Surrogate-model predictions

{"formula": "cubic Ca₃SnO(100)/rhombohedral Fe₂O₃(101̄1) interface", "xc": "ML-r2SCAN+rVV10", "W_sep [J/m^2]": 2.43}
{"formula": "Pm-3m FeRh(100) on Cmce Ga(111)", "xc": "ML-r2SCAN+rVV10", "W_sep [J/m^2]": 3.33}
{"formula": "P4/nmm Ta2Se(001) on R-3 ZnGeO3(0001)", "xc": "ML-r2SCAN+rVV10", "remark": "this method failed a lab check: work of separation", "W_sep [J/m^2]": 0.57}
{"formula": "R-3m CaCN2(11-20) on Pnma CaZrO3(010)", "xc": "ML-r2SCAN+rVV10", "W_sep [J/m^2]": 1.01}
{"formula": "P-3m1 Ti2O(0001) on 4H SiC(10-10)", "xc": "ML-r2SCAN+rVV10", "remark": "this method failed a lab check: work of separation", "W_sep [J/m^2]": 4.81}
{"formula": "cubic Laves phase YRh₂(111)/cubic AgCl(100) interface", "xc": "ML-r2SCAN+rVV10", "remark": "this method failed a lab check: work of separation", "W_sep [J/m^2]": 2.43}
{"formula": "B2 YbIn(110)/orthorhombic CoB(210) interface", "xc": "ML-r2SCAN+rVV10", "W_sep [J/m^2]": 2.9}
{"formula": "cubic NbO(100)/tetragonal Pt₂Si(100) interface", "xc": "ML-r2SCAN+rVV10", "W_sep [J/m^2]": 3.67}